Learned estimates of DFT results

Crystal & Symmetry & Case & Theory & Remark & Result \\
\hline
Ni$_{3}$GaAl$_{2}$ (100) surface & P4/mmm, No. 123 & - & ML-r²SCAN & - & surface energy 2.26 J/m2 \\
Ir$_{2}$Cu$_{2}$GeS & P$\bar{6}$m2, No. 187 & - & ML-r²SCAN & - & formation energy -0.04 eV/atom \\
tetragonal ZnK2GeS4 & No. 82 & - & ML-r²SCAN+rVV10 & - & predicted band gap 3.03 eV \\
Sm$_{4}$PdO$_{7}$ & P$\bar{1}$, No. 2 & - & ML-r²SCAN & without LO-TO splitting & highest zone-center phonon 625 cm-1 \\
LiSr$_{2}$RuN$_{4}$ & P$\bar{1}$, No. 2 & - & ML-r²SCAN & - & bulk modulus 77 GPa \\
Ta$_{4}$PtC$_{2}$ & Cmcm, No. 63 & neutral C vacancy, C-rich conditions & ML-r²SCAN & - & formation energy 2.17 eV \\
La$_{5}$Ge$_{4}$ & Amm2, No. 38 & La/Ge site exchange, charge: 0 & ML-r²SCAN & - & energy to exchange two nearby atoms 2.96 eV \\
non-crystalline MgTeO$_{x}$N$_{y}$ (Mg:Te = 51:49, O:N = 79:21) & - & - & ML-r²SCAN & a learned potential made the glass & static dielectric constant 14.7 \\
Mo & Im-3m & dilute As solute & ML-r²SCAN & - & heat of solution from its element 0.46 eV \\
Ni(IO$_{3}$)$_{2}$ & P3, No. 143 & Ni vacancy migration, ion charge: 2, path: the easiest & ML-r²SCAN on a learned potential's paths & - & migration barrier 1.73 eV \\
GaN/In$_{0.1875}$Al$_{0.125}$Ga$_{0.6875}$N heterojunction, (0001) orientation, at the in-plane lattice constant of ZnO & - & - & ML-HSE06 + spin-orbit coupling & this method failed a lab check & electron barrier from the first layer into the second -0.31 eV \\
Co$_{3}$O$_{4}$(OH)$_{2}$ & Pnma, No. 62 & H/Co site exchange, charge: 0 & ML-r²SCAN+rVV10 & - & energy to exchange two nearby atoms 2.52 eV \\
MgZnSi$_{4}$ & Cmcm, No. 63 & - & ML-r²SCAN & - & formation energy 0.12 eV/atom \\
non-crystalline Ge$_{0.29}$Si$_{0.03}$Sb$_{0.15}$S$_{0.53}$ & - & - & ML-HSE06 & a learned potential made the glass & predicted gap without tail states 2.15 eV \\
KTiMnTlVO$_{7}$ & C2/c, No. 15 & - & ML-r²SCAN+rVV10 & - & electron effective mass 5.1 m_e \\
Cr(110) coating on rutile-type SnO$_{2}$(110) & - & - & ML-r²SCAN+rVV10 with HSE06 band edges & - & electron barrier -0.44 eV \\
YbCuMo$_{2}$O$_{8}$ & P2/c, No. 13 & - & ML-r²SCAN+U & - & predicted band gap 0.16 eV \\
Be$_{2}$SnSiAs$_{4}$ & I$\bar{4}$, No. 82 & Al-for-Sn substitution & ML-r²SCAN with HSE06 band edges & further charges may be stable & transition level above valence band (0/-1) 0.03 eV \\
Cs4SbP3 & Amm2 & Po on P's site, in the growth that favours it most & ML-r²SCAN+rVV10 with HSE06 band edges & further charges may be stable & formation energy with Fermi level in mid gap 1.01 eV \\
Sn$_{6}$O & P3m1, No. 156 & - & ML-r²SCAN+rVV10 & - & bulk modulus 40.2 GPa \\
interface between ScRh and amorphous ZrO$_{2}$ & - & - & ML-r²SCAN & a learned potential made the glass; this method failed a lab check & effective work function 3.74 eV \\
non-crystalline Si$_{0.1}$As$_{0.51}$S$_{0.39}$ & - & - & an ML model of a learned potential & - & density 3.14 g/cm³ \\
amorphous Ca69Ti21Co10 & - & - & ML-r²SCAN & a learned potential made the glass; the modulus is about 15% above a fully relaxed glass's & Young's modulus 21.4 GPa \\
Sr(001) coating on Sr-terminated orthorhombic perovskite-type SrHfO$_{3}$(101) & - & - & ML-r²SCAN+rVV10 & this method failed a lab check & work of separation 0.88 J/m² \\
trigonal SiTe$_{2}$(0001) on tetragonal MgH$_{2}$(100) & - & - & ML-r²SCAN+rVV10 & this method failed a lab check & work of separation 0.19 J/m² \\
SiOF$_{2}$ (010) surface & P2$_{1}$, No. 4 & from the bulk band edges & ML-HSE06 & - & ionization potential 10.88 eV \\
non-crystalline Zn$_{0.48}$In$_{0.37}$Bi$_{0.15}$O$_{1.26}$ & - & - & ML-r²SCAN+rVV10 & a learned potential made the glass & Young's modulus 84 GPa \\
BaGe$_{4}$Te$_{5}$ (112) surface & I4/mmm, No. 139 & from the bulk band edges & ML-HSE06 & - & ionization potential 4.24 eV \\
C$_{6}$H$_{4}$Br$_{3}$CsP$_{2}$O$_{3}$ & P2$_{1}$/m, No. 11 & - & ML-r²SCAN+rVV10 & - & electron effective mass 3.5 m_e \\
cubic SrF$_{2}$(111) deposited on tetragonal BaTiO$_{3}$(100) & - & - & ML-r²SCAN+rVV10 with HSE06 band edges & - & valence offset (film less substrate) -2.76 eV \\
C$_{11}$H$_{11}$N$_{3}$ & C2, No. 5 & - & ML-r²SCAN and r²SCAN+rVV10 & - & electronic permittivity 3.06 \\
bilayer NiTe & - & - & ML-r²SCAN+rVV10 & this method failed a lab check & work of separation 0.607 J/m² \\